Estimates, from a fitted model

# ML-estimated average volume per atom [Å³]; ML-estimated Debye temperature Θ_D [K]; ML-estimated bulk modulus [GPa]; ML-estimated Young modulus [GPa]
Rb4Mn5Se12: 28.1, 161, 20.9, 25
CsAlCdTe3: 37.2, 133, 16.3, 23
ErAsNa5CO7: 13.16, 380, 57, 67
CeSbPb2S6 (#14): 25.1, 209, 37.8, 51
La3BrO4 (#63): 19.03, 307, 78, 100
Ni3H2O2Cl4: 14.96, 280, 30.6, 46
Na0.8Li0.2InP2O7: 12.57, 471, 70, 100
RbAg8In3P6: 20.9, 204, 64, 66